Estimates, from a fitted model

# ML-estimated bandgap [electron-volts]
Sn<sub>0.98</sub>Co<sub>0.02</sub>O<sub>2</sub> | 3.74
Rb2AlAgI2ClF3 | 3.96
HoV2BiO8 | 2.64
AgSbP2Se6 | 1.67
Gd1.3Sc0.7Se3 | 1.11
Ce<sub>5</sub>As<sub>2</sub>Se<sub>9</sub>Br<sub>3</sub> | 1.59
Cd<sub>0.2</sub>Ga<sub>0.66</sub>P<sub>0.8</sub>Te<sub>0.34</sub> | 1.60
TlAs0.96P0.04Se2 | 1.40